Estimated by a model fitted to DFT

Task: estimate the ML-r²SCAN+rVV10 result for Fm-3m Rh(100)/P-1 HfZrO4(101) [baddeleyite (-101)] (remark: this method failed a lab check: work of separation).
Answer: work of separation 1.62 J m-2